crystal, functional, remark, density (d) [g/cm^3]
GeSeS glass (atomic ratio Ge:Se:S = 17:70:13), ML-r2SCAN+rVV10, a learned potential made the glass, 3.9
amorphous In78Al15W7 oxide, ML-r2SCAN+rVV10, a learned potential made the glass, 6.5
CoFeB glass (atomic ratio Co:Fe:B = 41:25:34), ML-r2SCAN, a learned potential made the glass, 7.6
AsSe glass (atomic ratio As:Se = 8:92), ML-r2SCAN+rVV10, a learned potential made the glass, 4.2
amorphous B78Si22 oxide, ML-r2SCAN+rVV10, a learned potential made the glass, 2.0
Al24.2Ti7.7La6.5O61.5 glass, ML-r2SCAN+rVV10, a learned potential made the glass, 4.0
amorphous Ge22Se42Te36, ML-r2SCAN+rVV10, a learned potential made the glass, 4.8
YSbS glass (atomic ratio Y:Sb:S = 7:16:77), ML-r2SCAN+rVV10, a learned potential made the glass, 3.2
Zn31.6Sn12.3O56.1 glass, ML-r2SCAN+rVV10, a learned potential made the glass, 6.0
amorphous Fe59B30Ga11, ML-r2SCAN, a learned potential made the glass, 7.2
amorphous Te83In12Zr5 oxide, ML-r2SCAN+rVV10, a learned potential made the glass, 5.6
InGaGe glass (atomic ratio In:Ga:Ge = 24:6:70), ML-r2SCAN+rVV10, a learned potential made the glass, 5.9
"Y–Al–O–N glass (38.5 at.% Y, 6.8 at.% Al, 28.5 at.% O and 26.3 at.% N)", ML-r2SCAN+rVV10, a learned potential made the glass, 4.8
"Si–La–B–O–N glass (26.7 at.% Si, 6.5 at.% La, 5 at.% B, 44.5 at.% O and 17.3 at.% N)", ML-r2SCAN+rVV10, a learned potential made the glass, 3.3
Zn23Hf9.4Sn8.6O59 glass, ML-r2SCAN+rVV10, a learned potential made the glass, 7.0
Hf22.1Ca8.8Al3.3Zr2.6O63.2 glass, ML-r2SCAN+rVV10, a learned potential made the glass, 7.2